Estimated by a model fitted to DFT

{"formula": "InP", "sg": "F-43m", "case": "vanadium migration by the interstitial mechanism, zinc-blende, charge +3", "xc": "surrogate r2SCAN", "migration barrier [eV]": 1.38}
{"formula": "zinc blende gallium phosphide", "case": "As_i migration, 1+ charge state", "xc": "ML-estimated r2SCAN", "migration barrier [eV]": 0.61}
{"formula": "wurtzite aluminum nitride", "case": "I_i migration, 1- charge state", "xc": "surrogate r2SCAN", "migration barrier [eV]": 1.28}
{"formula": "4H-silicon carbide", "case": "vacancy-assisted diffusion of substitutional W on C sites, 2+ charge state", "xc": "estimated HSE06", "migration barrier [eV]": 5.3}
{"formula": "bcc tantalum", "case": "F_i migration", "xc": "ML-r2SCAN", "migration barrier [eV]": 0.62}
{"formula": "zinc blende ZnTe", "case": "Mn_i migration, 1+ charge state", "xc": "ML-r2SCAN", "migration barrier [eV]": 0.47}
{"formula": "fluorite-type cobalt disilicide", "case": "vacancy-assisted diffusion of substitutional Ta on Si sites", "xc": "ML-estimated r2SCAN", "migration barrier [eV]": 2.16}
{"formula": "Al2O3", "sg": "R-3c", "case": "Mn migration by the interstitial mechanism, corundum, charge +2", "xc": "ML-r2SCAN", "migration barrier [eV]": 3.3}
{"formula": "Ge", "sg": "Fd-3m", "case": "K migration by the interstitial mechanism, diamond-cubic, charge +1", "xc": "ML-estimated r2SCAN", "migration barrier [eV]": 1.29}
{"formula": "tetragonal zirconia", "case": "S_i migration, neutral charge state", "xc": "ML-estimated r2SCAN", "migration barrier [eV]": 0.91}
{"formula": "fluorite-type nickel disilicide", "case": "vacancy-assisted diffusion of substitutional Ca on Si sites", "xc": "estimated r2SCAN", "migration barrier [eV]": 2.13}
{"formula": "fluorite-type calcium fluoride", "case": "S_i migration, 2+ charge state", "xc": "surrogate r2SCAN", "migration barrier [eV]": 1.3}
{"formula": "rutile tin dioxide", "case": "Pt_i migration, neutral charge state", "xc": "surrogate r2SCAN", "migration barrier [eV]": 0.76}
{"formula": "BeO", "sg": "P63mc", "case": "Pd migration by the interstitial mechanism, wurtzite, charge 0", "xc": "ML-estimated HSE06", "migration barrier [eV]": 0.67}
{"formula": "cuprite cuprous oxide", "case": "Ti_i migration, 1+ charge state", "xc": "ML-predicted r2SCAN", "migration barrier [eV]": 0.69}
{"formula": "zinc blende cadmium telluride", "case": "vacancy-assisted diffusion of substitutional N on Te sites, 1+ charge state", "xc": "ML-r2SCAN", "migration barrier [eV]": 1.45}
{"formula": "ordered zinc blende In0.5Ga0.5As", "case": "W_i migration, 1+ charge state", "xc": "ML-HSE06", "migration barrier [eV]": 0.89}
{"formula": "rock salt titanium carbide", "case": "vacancy-assisted diffusion of substitutional Cr on C sites", "xc": "ML-r2SCAN", "migration barrier [eV]": 4.6}
{"formula": "tetragonal tin monoxide", "case": "Zr_i migration, 3+ charge state", "xc": "surrogate r2SCAN", "migration barrier [eV]": 1.17}
{"formula": "zinc blende aluminum arsenide", "case": "vacancy-assisted diffusion of substitutional S on As sites, 1- charge state", "xc": "ML-predicted HSE06", "migration barrier [eV]": 2.61}
{"formula": "wurtzite zinc oxide", "case": "vacancy-assisted diffusion of substitutional Sr on Zn sites, 2- charge state", "xc": "ML-estimated r2SCAN", "migration barrier [eV]": 1.49}
{"formula": "rhombohedral yttrium oxyfluoride", "case": "Sb_i migration, 1+ charge state", "xc": "ML-estimated HSE06", "migration barrier [eV]": 1.48}
{"formula": "bixbyite yttrium oxide", "case": "vacancy-assisted diffusion of substitutional S on O sites, 2+ charge state", "xc": "surrogate r2SCAN", "migration barrier [eV]": 1.87}
{"formula": "diamond-cubic silicon", "case": "vacancy-assisted diffusion of substitutional Mn on Si sites, 1+ charge state", "xc": "ML-r2SCAN", "migration barrier [eV]": 1.38}